Ni3InSn [Pmmn] was studied in ML-r²SCAN, where its hydrostatic bulk modulus equals 141 GPa.

Y2Mg8PPd10Pt [Amm2] was studied in ML-r²SCAN, where its hydrostatic bulk modulus equals 104 GPa.

Sr3Ag4Si4 [Immm] was studied in ML-r²SCAN, where its hydrostatic bulk modulus equals 65 GPa.

Within ML-r²SCAN, Hf2ZrNb4P3 [P3m1] is found to have a hydrostatic bulk modulus of 177 GPa.

LaScO3 [R-3] was studied in ML-r²SCAN, where its hydrostatic bulk modulus equals 136 GPa.

Lu2Co2Si2C [C2/m] was studied in ML-r²SCAN, where its hydrostatic bulk modulus equals 142 GPa.

Within ML-r²SCAN, LaP4As2 [P4_2/mnm] is found to have a hydrostatic bulk modulus of 59 GPa.

Ti4V24Cr2Ir3 [P6_3/m] was studied in ML-r²SCAN, where its hydrostatic bulk modulus equals 185 GPa.

LuTi2Si [Pnma] was studied in ML-r²SCAN, where its hydrostatic bulk modulus equals 100 GPa.

BaDyBeS3 [Pnma] was studied in ML-r²SCAN, where its hydrostatic bulk modulus equals 64 GPa.

Ba2RuTe4 [C2/m] was studied in ML-r²SCAN, where its hydrostatic bulk modulus equals 33 GPa.

Ti2SiB2 [P-6m2] was studied in ML-r²SCAN, where its hydrostatic bulk modulus equals 193 GPa.